VRbBr3 in P63/mmc by ML-r2SCAN+U+rVV10 (remark: without LO-TO splitting) -> highest Γ-point phonon frequency 258 cm^-1